Compound	Space group	Functional	Binding energy of the hole polaron [meV]
orthorhombic Gd2Cr3O12	Pba2, no. 32	ML-DFT-r2SCAN	402
monoclinic Zn2InAgSe2O2	C2/c, no. 15	ML-r2SCAN+rVV10 and r2SCAN	53
monoclinic Sr3Sc2P4	C2/c, no. 15	ML-DFT-r2SCAN	47
tetragonal Mg2GeS4	I-42m, no. 121	ML-DFT-r2SCAN	92